ML estimates for materials that may not exist:

With an ML model of the study of a defect (r2SCAN+rVV10, against HSE06's band edges), we obtain for Li_Zn in orthorhombic BeZn3Se4 [Pmn21] (remark: further charges may be stable) a ΔE_f of the defect at midgap under optimal growth conditions for its formation of -0.32 eV.
Calculations on Tm on Cd's site in CdSiAs2 [I-42d] (in the growth that favours it most) with ML-r2SCAN with HSE06 band edges (remark: further charges may be stable) yield a formation energy ΔE_f with the Fermi level at the center of the bandgap of 1.74 eV.
Calculations on vanadium replacing Al in tetragonal Ga2AlSb3 [I-4m2] (at the chemical potential limit most favorable to the defect) with ML-r2SCAN+rVV10 with HSE06 band edges (remark: further charges may be stable) yield a formation energy ΔE_f with the Fermi level at the center of the bandgap of 1.22 eV.
Calculations on B_S in changchengite (BiIrS) (at the chemical potential limit most favorable to the defect) with ML-r2SCAN with HSE06 band edges (remark: further charges may be stable) yield a formation energy ΔE_f with the Fermi level at the center of the bandgap of 2.63 eV.
Calculations on V_Se in tetragonal Mg2Be3SeS4 [I-4m2] (at the chemical potential limit most favorable to the defect) with ML-r2SCAN with HSE06 band edges (remark: further charges may be stable) yield a formation energy ΔE_f with the Fermi level at the center of the bandgap of 1.84 eV.
With ML-r2SCAN with HSE06 band edges, we obtain for F_i in monoclinic Sr6Y2Al4O15 [C2] (at the chemical potential limit most favorable to the defect) (remark: further charges may be stable) a formation energy ΔE_f with the Fermi level at the center of the bandgap of 0.28 eV.
With ML-r2SCAN+rVV10 with HSE06 band edges, we obtain for H_i in orthorhombic Cd4TeS3 [Pmn21] (at the chemical potential limit most favorable to the defect) (remark: further charges may be stable) a formation energy ΔE_f with the Fermi level at the center of the bandgap of 1.32 eV.
With ML-r2SCAN with HSE06 band edges, we obtain for Hf vacancy in HfSiO4 [Cmmm] (in the growth that favours it most) (remark: further charges may be stable) a formation energy ΔE_f with the Fermi level at the center of the bandgap of 2.39 eV.
Calculations on Al_i in triclinic NbSe2Br2 [P-1] with an ML model of the study of a defect (r2SCAN+rVV10, against HSE06's band edges) (remark: further charges may be stable) yield a ΔE_f of the defect at midgap under optimal growth conditions for its formation of 3.05 eV.
Calculations on Tm_Cd in orthorhombic K2CdO2 [Pbcn] (at the chemical potential limit most favorable to the defect) with ML-r2SCAN with HSE06 band edges (remark: further charges may be stable) yield a formation energy ΔE_f with the Fermi level at the center of the bandgap of 0.32 eV.
Calculations on Ge_Sn in tetragonal Ca2SnGeP4 [I-4] (at the chemical potential limit most favorable to the defect) with ML-r2SCAN with HSE06 band edges (remark: further charges may be stable) yield a formation energy ΔE_f with the Fermi level at the center of the bandgap of 0.11 eV.
With an ML model of the study of a defect (r2SCAN, against HSE06's band edges), we obtain for Cu_i in cubic Ag3Sn2Ge3P6 [I-43m] (remark: further charges may be stable) a ΔE_f of the defect at midgap under optimal growth conditions for its formation of 1.50 eV.